Compound & Space group & Method & Elastic constant C$_{11}$ [GPa] \\
\hline
indium fluoride InF$_3$ & R$\bar{3}$c, #167 & ML-r2SCAN & 36 \\